Neural-network predictions (not calculations)

amorphous Co41Ni36Pb11P12 by ML-r2SCAN (remark: a learned potential made the glass) => formation energy relative to the pure elements 0.0 eV atom⁻¹
amorphous 65.9HfO2·12.9Al2O3·16.5SiO2·4.7Sc2O3 by ML-r2SCAN+rVV10 (remark: a learned potential made the glass) => formation energy relative to the pure elements -3.5 eV atom⁻¹